Surrogate-model predictions

crystal  symmetry  system  method  remark  result
c-Si  -  phosphorus in place of one silicon atom paired with a Si_i interstitial  estimated HSE06  -  binding energy with pair and constituents neutral 1.24 eV
α-quartz SiO2  P3221  complex of a Sn_Si substitution and Zn substituting for Si  estimated HSE06  -  binding energy for all-neutral constituents 0.56 eV
zircon-type HfSiO4  -  C_Si-Sn_Hf pair  surrogate HSE06  -  Fermi-level-dependent binding energy at the conduction band's bottom -0.33 eV
o-HfO2  Pca21  nearest-neighbour pair of the Lu-on-Hf substitution and substitutional Na on the Hf site  ML-HSE06  shallow levels aren't counted  ε(+1/0) measured down from the conduction band edge 5.49 eV
germanium  -  +3 state of Lu on interstitial sites  ML-estimated r2SCAN  -  migration energy 1.37 eV
Si2N2O  -  C_N with a neighbouring V_N with charge +2, orthorhombic  estimated r2SCAN  -  migration energy 3.67 eV
zinc-blende ZnS  F-43m  Li interstitial and the C interstitial side by side  surrogate HSE06  shallow levels aren't counted  E(0/-1) − E_VBM 2.04 eV
wurtzite GaN  -  substitutional Si on the Ga site next to Ta substituting for Ga  surrogate HSE06  -  energy released by the reaction Si_Ga(+1) + Ta_Ga(+2) → Si_Ga–Ta_Ga(+3) -0.84 eV
cubic GaAs  -  Na on Ga's site next to Sc on Ga's site  estimated HSE06  -  binding energy (positive if they attract) (Na_Ga(-2) + Sc_Ga(0) → Na_Ga–Sc_Ga(-2)) -0.02 eV
InGaZnO4  P2/m  single B atom replacing In as a nearest neighbour of an interstitial F atom, an ordered alloy  ML-predicted HSE06  -  binding energy (positive if they attract) (between neutral defects) 0.91 eV
SiC  P63mc  Re migration by the interstitial mechanism, 4H, charge -1  estimated HSE06  -  long-range migration barrier 2.23 eV
monoclinic ZrO2  -  nearest-neighbor pair of an extra, interstitial Cu atom and Be in place of one Zr atom  surrogate HSE06  shallow levels aren't counted  (+2/+1) level measured from the valence band maximum 0.73 eV
cubic BAs  F-43m  K occupying one B site adjacent to a single La atom replacing B  ML-HSE06  shallow levels aren't counted  0/-1 charge-state transition energy above the VBM 1.16 eV
zinc-blende CdTe  -  P on the Te sublattice in the first coordination shell of one Cl atom in place of a host Te atom  ML-predicted HSE06  -  charge-conserving binding energy for Cl_Te(+1) + P_Te(-1) → Cl_Te–P_Te(0) 0.37 eV
anatase TiO2  -  Y substituting for Ti beside Re at a Ti site  ML-predicted HSE06  shallow levels aren't counted  transition level above valence band (+2/+1) 2.75 eV
Sc2O3  Ia-3  0 state of Cu atom at an interstitial site, bixbyite  estimated HSE06  -  hopping barrier for long-range diffusion 0.76 eV